Learned estimates of DFT results for materials that may not exist.

When MnTlCo4CuO11 in C2/m is calculated with ML-r2SCAN+U shifted to the HSE06 gap, the photovoltaic efficiency limit of a 0.5 μm film from direct optical transitions is 18.9 %.

We ran ML-r2SCAN shifted to the HSE06 gap on orthorhombic La5O13VY3 in Pbca, no. 61 and found that its photovoltaic efficiency limit of a 0.5 μm film from direct optical transitions is 5.1 %.

When triclinic Cl8HfKLiSr in P-1, no. 2 is calculated with ML-r2SCAN+rVV10 shifted to the HSE06 gap, the photovoltaic efficiency limit of a 0.5 μm film from direct optical transitions is 0.0 %.

We ran ML-r2SCAN+rVV10 shifted to the HSE06 gap on monoclinic Ag2Ga2GeSe6 in Cc, no. 9 and found that its photovoltaic efficiency limit of a 0.5 μm film from direct optical transitions is 21.9 %.

When monoclinic MgMnO5P in Cc, no. 9 is calculated with ML-r2SCAN shifted to the HSE06 gap, the photovoltaic efficiency limit of a 0.5 μm film from direct optical transitions is 2.1 %.

When triclinic Br10GeI5K6Mn2 in P-1, no. 2 is calculated with ML-r2SCAN+U+rVV10 shifted to the HSE06 gap, the photovoltaic efficiency limit of a 0.5 μm film from direct optical transitions is 23.6 %.

We ran ML-r2SCAN shifted to the HSE06 gap with spin–orbit coupling on monoclinic CdH6PtRb in C2/c, no. 15 and found that its photovoltaic efficiency limit of a 0.5 μm film from direct optical transitions is 8.8 %.

We ran ML-r2SCAN+rVV10 shifted to the HSE06 gap on orthorhombic AlLi3Sb2 in Cmce, no. 64 and found that its photovoltaic efficiency limit of a 0.5 μm film from direct optical transitions is 15.1 %.

When trigonal Cl6MgZn2 in P-31m, no. 162 is calculated with ML-r2SCAN+rVV10 shifted to the HSE06 gap, the photovoltaic efficiency limit of a 0.5 μm film from direct optical transitions is 0.0 %.

When monoclinic C10H8Cl2HgN2Se2 in C2/c, no. 15 is calculated with ML-r2SCAN+rVV10 shifted to the HSE06 gap, the photovoltaic efficiency limit of a 0.5 μm film from direct optical transitions is 0.3 %.

When cubic Ba2MgO6Pu in Fm-3m, no. 225 is calculated with ML-r2SCAN shifted to the HSE06 gap, the photovoltaic efficiency limit of a 0.5 μm film from direct optical transitions is 3.4 %.

We ran ML-r2SCAN shifted to the HSE06 gap on rhombohedral CeH4LaMnSe4Th in R3, no. 146 and found that its photovoltaic efficiency limit of a 0.5 μm film from direct optical transitions is 5.3 %.

When hexagonal Ba4CrLa2O12Ru in P-6, no. 174 is calculated with ML-r2SCAN shifted to the HSE06 gap, the photovoltaic efficiency limit of a 0.5 μm film from direct optical transitions is 16.5 %.

We ran ML-r2SCAN+rVV10 shifted to the HSE06 gap on Sr4SbPO in I4mm and found that its photovoltaic efficiency limit of a 0.5 μm film from direct optical transitions is 23.9 %.

We ran ML-r2SCAN+rVV10 shifted to the HSE06 gap on Tl2AgScCl6 in R-3 and found that its photovoltaic efficiency limit of a 0.5 μm film from direct optical transitions is 0.0 %.

We ran ML-r2SCAN+rVV10 shifted to the HSE06 gap on tetragonal At4MgRb2 in I4/mmm, no. 139 and found that its photovoltaic efficiency limit of a 0.5 μm film from direct optical transitions is 4.3 %.

When GeRuO4 in P21/c is calculated with ML-r2SCAN+U shifted to the HSE06 gap, the photovoltaic efficiency limit of a 0.5 μm film from direct optical transitions is 19.0 %.

We ran ML-r2SCAN+rVV10 shifted to the HSE06 gap on triclinic CeK2S2Te2U in P-1, no. 2 and found that its photovoltaic efficiency limit of a 0.5 μm film from direct optical transitions is 29.6 %.

We ran ML-r2SCAN shifted to the HSE06 gap on monoclinic Al2S4Sn in C2/m, no. 12 and found that its photovoltaic efficiency limit of a 0.5 μm film from direct optical transitions is 13.9 %.

When cubic Bi5O12Y3 in I-43m, no. 217 is calculated with ML-r2SCAN shifted to the HSE06 gap, the photovoltaic efficiency limit of a 0.5 μm film from direct optical transitions is 0.1 %.

We ran ML-r2SCAN shifted to the HSE06 gap on monoclinic Cd2O8Sn2Ti in C2/m, no. 12 and found that its photovoltaic efficiency limit of a 0.5 μm film from direct optical transitions is 0.3 %.

We ran ML-r2SCAN+rVV10 shifted to the HSE06 gap on orthorhombic ClHHgO4 in Pbcm, no. 57 and found that its photovoltaic efficiency limit of a 0.5 μm film from direct optical transitions is 0.0 %.

We ran ML-r2SCAN shifted to the HSE06 gap on tetragonal Ac2Cs2O10Ti3 in I4/mmm, no. 139 and found that its photovoltaic efficiency limit of a 0.5 μm film from direct optical transitions is 0.1 %.

When orthorhombic Ba2GeN4Ti in Pmn21, no. 31 is calculated with ML-r2SCAN shifted to the HSE06 gap, the photovoltaic efficiency limit of a 0.5 μm film from direct optical transitions is 3.4 %.

We ran ML-r2SCAN shifted to the HSE06 gap on BeAs2N4 in P-42m and found that its photovoltaic efficiency limit of a 0.5 μm film from direct optical transitions is 1.4 %.

When monoclinic LaMnO6SrTa in Pc, no. 7 is calculated with ML-r2SCAN+U shifted to the HSE06 gap, the photovoltaic efficiency limit of a 0.5 μm film from direct optical transitions is 0.1 %.

When hexagonal I7SeTa3 in P63mc, no. 186 is calculated with ML-r2SCAN+rVV10 shifted to the HSE06 gap, the photovoltaic efficiency limit of a 0.5 μm film from direct optical transitions is 31.2 %.

When triclinic C2O4Ra in P-1, no. 2 is calculated with ML-r2SCAN shifted to the HSE06 gap, the photovoltaic efficiency limit of a 0.5 μm film from direct optical transitions is 0.1 %.

When BiPuO5 in C2/c is calculated with ML-r2SCAN shifted to the HSE06 gap, the photovoltaic efficiency limit of a 0.5 μm film from direct optical transitions is 13.1 %.

We ran ML-r2SCAN+U+rVV10 shifted to the HSE06 gap on triclinic F30In6Mn10Sn in P1, no. 1 and found that its photovoltaic efficiency limit of a 0.5 μm film from direct optical transitions is 2.1 %.

We ran ML-r2SCAN+rVV10 shifted to the HSE06 gap on C7H14N4O3 in P-1 and found that its photovoltaic efficiency limit of a 0.5 μm film from direct optical transitions is 0.0 %.

When trigonal Cl6MnNaV in P-31c, no. 163 is calculated with ML-r2SCAN+U+rVV10 shifted to the HSE06 gap, the photovoltaic efficiency limit of a 0.5 μm film from direct optical transitions is 6.9 %.